| Formula | Space group | Method | Free-carrier plasma frequency [eV] |
|---|---|---|---|
| TiCo₂Be | R-3m | ML-r²SCAN | 3.20 |
| Mn3Pd6Zn | P21/m | ML-r²SCAN | 3.10 |
| FePd₂Rh₃ | Pmm2 | ML-r²SCAN | 4.42 |
| Tb₂Ga₄Cu₁₃Ge₄ | I4/mmm | ML-r²SCAN | 4.37 |
| GeV₄Se₈ | F-43m | ML-r²SCAN+rVV10 | 1.18 |
| Mn₁₈IrPd₂Ru₃ | Cc | ML-r²SCAN | 1.91 |
| Ag₂₃Te₆S₁₀ | I4/m | ML-r²SCAN+rVV10 | 1.69 |
| RhGa₃ | Pmmn | ML-r²SCAN | 4.56 |